crystal	functional	remark	low-frequency dielectric constant
Ge43Si38Te19 glass	ML-DFT-r2SCAN	a learned potential made the glass	19
amorphous Si61B24La9Zn6 oxide	ML-DFT-r2SCAN	a learned potential made the glass	5.5
amorphous Te81Si19 oxide	ML-DFT-r2SCAN	a learned potential made the glass	18
La0.75Si0.16Hf0.09O1.625 glass	ML-DFT-r2SCAN	a learned potential made the glass	22
Sn0.57B0.33Ga0.1O1.785 glass	ML-DFT-r2SCAN	a learned potential made the glass	11
C9H20Hf61N10 glass (2.010 g/cm3)	ML-DFT-r2SCAN	a learned potential made the glass	16
amorphous Hf50Y27Al23 oxide	ML-DFT-r2SCAN	a learned potential made the glass	17
amorphous Si73Ga27 oxide	ML-DFT-r2SCAN	a learned potential made the glass	5.0
In0.72Ga0.28O1.5 glass	ML-DFT-r2SCAN	a learned potential made the glass	15
Si0.47Al0.37Sr0.16O1.655 glass	ML-DFT-r2SCAN	a learned potential made the glass	6.6
amorphous Ge9Sb54Te37	ML-DFT-r2SCAN	a learned potential made the glass	42
Mg0.61B0.39O1.195 glass	ML-DFT-r2SCAN	a learned potential made the glass	8
amorphous Hf53Sn47 oxide	ML-DFT-r2SCAN	a learned potential made the glass	17
Si0.88La0.07Al0.05O1.94 glass	ML-DFT-r2SCAN	a learned potential made the glass	4.9
La0.59Y0.28Ti0.13O1.565 glass	ML-DFT-r2SCAN	a learned potential made the glass	24
S33Sb45Te22 glass	ML-DFT-r2SCAN	a learned potential made the glass	34